Rough figures, taken from calculations and perturbed at random

At the approximate HSE06 level, the C_O-C_O complex in ferroelectric orthorhombic HfO2 (remark: the host may rearrange around C_O–C_O(+6); C_O–C_O(+6) may not be converged; C_O–C_O(+4) may not be converged; a level of C_O–C_O may be missing) shows a (6+/4+) thermodynamic transition level above the valence band edge of 1.29 eV.